Neural-network predictions for real and hypothetical materials (not first-principles results).

Calculations on K3Pb2PaO6 (space group P-43m) with ML-r2SCAN and HSE06 yield a low-frequency dielectric constant of 12.1.
Calculations on HgCoFe<sub>4</sub>O<sub>8</sub> (space group F-43m) with ML-r2SCAN+U and HSE06 yield a low-frequency dielectric constant of 18.6.
With ML-r2SCAN meta-GGA, we obtain for K<sub>2</sub>LaNb<sub>2</sub>O<sub>7</sub>Cl (space group P2<sub>1</sub>) a low-frequency dielectric constant of 34.0.
Calculations on Ba<sub>3</sub>Al<sub>3</sub>N<sub>5</sub> (space group C2/c) with ML-r2SCAN meta-GGA yield a low-frequency dielectric constant of 22.2.
Calculations on Sr2SSe (space group Pmmn) with ML-r2SCAN meta-GGA yield a low-frequency dielectric constant of 10.7.
Calculations on ReCrSnO<sub>6</sub> (space group P4<sub>2</sub>nm) with ML-r2SCAN and PBEsol+U yield a low-frequency dielectric constant of 19.1.
Calculations on MgMnO3 (space group R-3) with ML-r2SCAN+U, with HSE06's ε∞ yield a low-frequency dielectric constant of 12.1.
With ML-r2SCAN+U and HSE06, we obtain for RbFe<sub>3</sub>(SO<sub>4</sub>)<sub>2</sub>(OH)<sub>6</sub> (space group R-3m) a low-frequency dielectric constant of 8.4.
With ML-r2SCAN meta-GGA, we obtain for Rb3Dy2Ti2AgO10 (space group P-1) a low-frequency dielectric constant of 12.8.
Calculations on copper titanate (CuTiO<sub>3</sub>) (space group P-1) with ML-HSEsol yield a low-frequency dielectric constant of 19.9.
With ML-HSEsol, we obtain for La<sub>3</sub>Mn<sub>3</sub>O<sub>5</sub>F<sub>6</sub> (space group Cmcm) a low-frequency dielectric constant of 18.9.
Calculations on TiGeTeO<sub>6</sub> (space group Cc) with ML-r2SCANh yield a low-frequency dielectric constant of 23.6.
Calculations on Sb<sub>2</sub>P<sub>3</sub>Te<sub>9</sub> (space group P2<sub>1</sub>/c) with ML-r2SCAN and r2SCAN+rVV10 yield a low-frequency dielectric constant of 30.2.
Calculations on Be<sub>2</sub>Al<sub>2</sub>O<sub>5</sub> (space group Pna2<sub>1</sub>) with ML-PBE0 yield a low-frequency dielectric constant of 8.4.
Calculations on Ca<sub>4</sub>SnS<sub>5</sub> (space group I4) with ML-r2SCAN meta-GGA yield a low-frequency dielectric constant of 24.7.
With ML-r2SCAN, with HSE06's ε∞, we obtain for Ag<sub>3</sub>Ge<sub>2</sub>Bi<sub>23</sub>As<sub>2</sub>O<sub>44</sub> (space group P2<sub>1</sub>/c) a low-frequency dielectric constant of 34.4.
Calculations on Cs2KAu3(CN)6 (space group P63/mmc) with ML-r2SCAN meta-GGA yield a low-frequency dielectric constant of 5.18.
Calculations on Cu<sub>7</sub>Hg<sub>5</sub>W<sub>10</sub>O<sub>42</sub> (space group P1) with ML-r2SCAN and HSE06 yield a low-frequency dielectric constant of 12.7.
Calculations on KNa<sub>2</sub>Bi (space group Fm-3m) with ML-r2SCAN and r2SCAN+rVV10 yield a low-frequency dielectric constant of 17.4.
With ML-r2SCAN meta-GGA, we obtain for Na5Dy4Si4O16F (space group I-4) a low-frequency dielectric constant of 11.5.
With ML-r2SCANh, we obtain for SrCdSi<sub>2</sub>P<sub>4</sub> (space group I-4) a low-frequency dielectric constant of 15.8.
With ML-r2SCAN0, we obtain for CaRe<sub>4</sub>Ge<sub>2</sub>O<sub>14</sub> (space group P-42<sub>1</sub>c) a low-frequency dielectric constant of 17.1.
With ML-r2SCANh, we obtain for Sr<sub>2</sub>Ag<sub>2</sub>NpS<sub>5</sub> (space group P4/n) a low-frequency dielectric constant of 15.3.
With ML-r2SCAN and HSE06, we obtain for Ba<sub>2</sub>Fe<sub>8</sub>Si<sub>2</sub>HgO<sub>16</sub> (space group P-1) a low-frequency dielectric constant of 13.4.